Source of all values: a machine-learned model estimating the named method's output, not calculations or measurements. Some random noise has been added.

When Ta at an interstitial site paired with the In_B substitutional defect at nearest-neighbour distance in cubic BN is treated with ML-estimated HSE06, the neutral binding energy (referenced to the two isolated neutral defects, positive if pairing is favoured) is 0.9 eV.
The ML-estimated HSE06 value of the pair binding energy (energy of the isolated neutral defects minus that of the neutral pair) for the Pd interstitial with substitutional Fe on the Ti site as its nearest neighbour in tetragonal SrTiO3 is 3.48 eV.
This section concerns Mn on the Si sublattice and a single As atom replacing O in adjacent positions in the orthorhombic Si2N2O lattice, whose binding energy (drop in energy from two distant neutral defects to one neutral pair) in ML-estimated HSE06 is 2.64 eV.
The ML-estimated HSE06 functional places the defect binding energy (pair and separate parts all uncharged, positive means bound) for a pair of adjacent defects in cubic BN comprising a single Mn atom replacing B and C on the N sublattice at about 1.7 eV.
Applied to a complex of one vacancy and four C on adjoining lattice sites in silicon (remark: all defects neutral), ML-estimated HSE06 gives the cumulative binding energy as about 2.31 eV.
